Estimated by a model fitted to DFT

crystal & symmetry & system & functional & remark & result \\
\hline
4H-SiC & P63mc & Al on Si's site next to F on C's site & ML-hybrid DFT (HSE06) & shallow levels aren't counted & (2+/0) transition level above the valence band 1.56 eV \\
CuAu-I ordered InGaAs2 & P-4m2 & La on Ga's site next to W on Ga's site, an ordered alloy & surrogate hybrid DFT (HSE06) & shallow levels aren't counted & (2+/+) double donor level above the valence band 0.22 eV \\
HfO2 & Pca21 & F on O's site next to P on O's site & ML-hybrid DFT (HSE06) & shallow levels aren't counted & (4+/2+) transition level above the valence band 2.2 eV \\
silicon & - & V$_\text{Si}$–N$_\text{i}$ center & ML-hybrid DFT (HSE06) & shallow levels aren't counted & (0/−) acceptor level above the valence band 0.78 eV \\
HfZrO4 & Pc & In on Hf's site next to Si on Hf's site, an ordered alloy & ML-hybrid DFT (HSE06) & shallow levels aren't counted & (0/−) acceptor level above the valence band 1.13 eV \\
molybdenite (molybdenum disulfide) & P6$_{3}$/mmc & Nb$_\text{Mo}$–V$_\text{S}$ center & surrogate hybrid DFT (HSE06) & shallow levels aren't counted & (−/2−) double acceptor level above the valence band 1.34 eV \\
zinc-blende SiGe & F-43m & Be on Si's site next to interstitial vanadium (V, which isn't a vacancy), an ordered alloy & ML-predicted hybrid DFT (HSE06) & shallow levels aren't counted & (+/0) donor level above the valence band 0.03 eV \\
sinoite (disilicon dinitride oxide) & - & N$_\text{Si}$–O$_\text{Si}$ center & ML-hybrid DFT (HSE06) & shallow levels aren't counted & (3−/5−) transition level above the valence band 5.73 eV \\